Machine-learning estimates, not calculations

When a film of ThRh3(100) [Pm-3m] on WN(10-12) [P-6m2] is calculated with estimated r2SCAN+rVV10, the work of separation is 5.68 J/m².